Machine-learning estimates, not calculations

Calculations on Fm-3m Pd(111) on R-3m SmSI(0001) with ML-estimated r²SCAN+rVV10 (remark: this method failed a lab check: work of separation) yield a work of separation of 0.6 J/m². With ML-estimated r²SCAN+rVV10, we obtain for I-42d CuGaS2(110) on Fm-3m Rb2PbCl6(110) a work of separation of 0.38 J/m². With ML-estimated r²SCAN+rVV10, we obtain for Mo(110) on CeO2(110) (fluorite structure) (remark: this method failed a lab check: a work of adhesion's change between two substrates) a work of separation of 2.27 J/m². With ML-estimated r²SCAN+rVV10, we obtain for the PtIn2(110) (Fm-3m)/ScSe(100) (Fm-3m) interface a work of separation of 1.22 J/m². With ML-estimated r²SCAN+rVV10, we obtain for Pmmn Ag3Sn(021) on P4/mbm Hf3Si2(111) a work of separation of 2.8 J/m². With ML-estimated r²SCAN+rVV10, we obtain for P-3m1 La2O2Se(01-11) on Pm-3m SrTiO3(100) a work of separation of 1.32 J/m². Calculations on the Cu3Au(111) (Pm-3m)/Ti(0001) (P63/mmc) interface with ML-estimated r²SCAN+rVV10 yield a work of separation of 4.01 J/m². With ML-estimated r²SCAN+rVV10, we obtain for the Mo3Al2C(100) (P4132)/CaO(100) (Fm-3m) interface (remark: this method failed a lab check: work of separation) a work of separation of 1.69 J/m². With ML-estimated r²SCAN+rVV10, we obtain for the TaSi2(10-10) (P6422)/YSi2(001) (I41/amd) interface a work of separation of 2.81 J/m². With ML-estimated r²SCAN+rVV10, we obtain for P63/mmc InGaO3(0001) on Immm CsS(011) a work of separation of 0.59 J/m². With ML-estimated r²SCAN+rVV10, we obtain for the NbAs(101) (I41md)/LaMg2(110) (Fd-3m) interface a work of separation of 2.62 J/m². Calculations on the CoAl(110) (Pm-3m)/LaAsTe(001) (Pnma) interface with ML-estimated r²SCAN+rVV10 (remark: this method failed a lab check: work of separation) yield a work of separation of 1.61 J/m². With ML-estimated r²SCAN+rVV10, we obtain for I41md TaP(103) on Cmcm ZrSi2(021) a work of separation of 2.07 J/m². Calculations on the NbAs(001) (I41md)/Cu2ZnGeSe4(001) (I-42m) interface with ML-estimated r²SCAN+rVV10 (remark: this method failed a lab check: work of separation) yield a work of separation of 2.25 J/m². Calculations on the ThP(100) (Fm-3m)/Ru(10-10) (P63/mmc) interface with ML-estimated r²SCAN+rVV10 yield a work of separation of 3.97 J/m². Calculations on P21/m HfSe3(001) on Fm-3m LiH(100) with ML-estimated r²SCAN+rVV10 yield a work of separation of 0.41 J/m². With ML-estimated r²SCAN+rVV10, we obtain for the CaSc2O4(100) (Pnma)/BP(111)B (F-43m) interface a work of separation of 1.01 J/m². With ML-estimated r²SCAN+rVV10, we obtain for the Ir3Si4(100) (Pnma)/BaAg5(10-10) (P6/mmm) interface a work of separation of 2.14 J/m². Calculations on the MgCu2(111) (Fd-3m)/Zn(0001) (P63/mmc) interface with ML-estimated r²SCAN+rVV10 yield a work of separation of 2.46 J/m². With ML-estimated r²SCAN+rVV10, we obtain for the MgB2(10-11) (P6/mmm)/Ti3InN(100) (Pm-3m) interface a work of separation of 3.17 J/m². Calculations on the ZnAs(001) (Pbca)/GaP(100) (F-43m) interface with ML-estimated r²SCAN+rVV10 yield a work of separation of 0.99 J/m². With ML-estimated r²SCAN+rVV10, we obtain for the VN(100) (Fm-3m)/SrP(10-10) (P-62m) interface (remark: this method failed a lab check: work of separation) a work of separation of 1.17 J/m². Calculations on the Nb3Au(100) (Pm-3n)/LuMg(100) (Pm-3m) interface with ML-estimated r²SCAN+rVV10 yield a work of separation of 3.45 J/m². With ML-estimated r²SCAN+rVV10, we obtain for the Cr5B3(001) (I4/mcm)/Pd3Sn(100) (Pm-3m) interface a work of separation of 4.84 J/m².